Estimates, from a fitted model

pretty sure the ML-estimated isotropic shear modulus of cubic BiMg6Sb (Fm-3m) is 24.2 gigapascals